Machine-learning estimates for possibly hypothetical materials

Crystal & Symmetry & Functional & Imaginary part of the interband dielectric function at 2 eV \\
\hline
PtMnVNb & No. 47 & ML-r2SCAN & 28.4 \\